compound & functional & interface energy per unit area [J/m²] \\
\hline
NbNi3 on Si(110), with segregated Mg & ML-r²SCAN & 0.06 \\
Zr$_{2}$Ag in contact with ZnO (000-1) & ML-r²SCAN & -4.63 \\